Estimated by a model fitted to DFT

estimated r2SCAN+rVV10 gives a film of rhombohedral Ga₂O₃(0001) on hexagonal BaAgP(0001) a work of separation of 1.28 J/m². estimated r2SCAN+rVV10 predicts that Fdd2 Au2O3(010) on P3221 SiO2(10-10) has a work of separation of 2.68 J/m². estimated r2SCAN+rVV10 gives Sn(100) on TiC(001) (rock salt structure) (remark: this method has passed no lab check, and failed one on pairs that react) a work of separation of 1.23 J/m². estimated r2SCAN+rVV10 gives Cmc21 Bi2GeO5(100) on I41/a BaWO4(112) a work of separation of 1.19 J/m². estimated r2SCAN+rVV10 gives Pnma NiGe(001) on P63/mmc Os(0001) a work of separation of 3.46 J/m². estimated r2SCAN+rVV10 predicts that a film of tetragonal MoO₂(100) on orthorhombic IrGe(011) has a work of separation of 0.98 J/m². estimated r2SCAN+rVV10 predicts that a film of hexagonal Pd₂Si(0001) on cubic BP(111)A (remark: this method failed a lab check: work of separation) has a work of separation of 2.55 J/m². estimated r2SCAN+rVV10 gives a film of α-Pa(101) on rock-salt KH(100) (remark: this method failed a lab check: work of separation) a work of separation of 0.91 J/m².